Estimates, from a fitted model

For each compound: ML-estimated thermal conductivity [W/(m K)]; ML-estimated linear thermal expansion coefficient [10⁻⁶/K]; ML-estimated volume per atom [Å³]; ML-estimated formation enthalpy [eV/atom]
Sc0.24In0.76N 17.1 5.8 14.41 -0.55
InSnTe₃ 0.56 14.8 32.9 -0.28
CeTe₁.₇₅₅Se₀.₁₉₅ 2.60 16.1 30.3 -1.53
Ce₃Cr₃FeWS₁₂ 1.36 11.5 19.71 -1.41
Sr₂Ga₅ 14.1 18.1 24.4 -0.43
LaCr₆Se₈ 1.23 13.1 19.89 -0.90
Sn₁.₀₂As₀.₉₄S₂.₉₃Se₀.₀₉Te₀.₀₁ 1.07 16.4 23.7 -0.36
PO₂ (P2₁/c, monoclinic) 5.3 22.4 13.62 -2.18
LiSbAs2 3.31 11.1 24.2 -0.25
LuH1.8816Hf0.0784N0.02 (Fm-3m) 31.4 14.7 11.17 -0.73
PdP3 9.7 8.2 16.98 -0.33
Sc₀.₀₁Al₀.₉₉N 73 3.9 10.47 -1.64
Zr₂Y₂O₇ 2.21 9.1 13.08 -3.84
EuCGe 5.3 12.9 19.83 -0.37
DyYS₃ 1.55 11.3 22.4 -2.36
strontium hafnium selenide (Pnma, orthorhombic) 1.00 13.0 25.8 -1.83
GeSc₂Se 14.1 12.5 20.7 -1.42
NaInTe₀.₀₁Se₁.₉₉ 1.27 21.0 24.0 -0.96
SrCu2S2 1.56 15.6 18.63 -1.14
Rb₂AgSbCl₆ 0.460 25.6 30.0 -1.45
K₃Sr₂Hf₂F₁₅ 1.43 20.8 15.09 -3.91
Te₈V₅ 1.72 15.0 23.2 -0.49
YbZn₂Sn₂ 21.3 17.9 23.0 -0.38
Co₃Cu₃Sb₄ (I-43d, cubic) 12.9 14.7 16.20 -0.12
Ti0.88Nb0.12Se2 2.79 16.2 21.7 -1.18
Zr₀.₆₁Hf₀.₃₉C₀.₈₇ 33.7 6.5 13.44 -1.09
AgBa2InTe4 0.58 15.7 34.2 -1.16
Rb₃Sr₂Y₃Cr₈O₃₂ 2.47 13.3 15.81 -2.36
Ca₃CdGeN₄ 3.22 10.7 14.98 -0.79
Sr₀.₀₅Ca₀.₉₅Zn₂Sb₂ 2.25 15.7 25.7 -0.54
Zn₂.₁₉Cd₀.₈₁P₂ 2.09 13.8 19.04 -0.31
CaSr₂Sb₂ 1.67 16.8 36.3 -1.15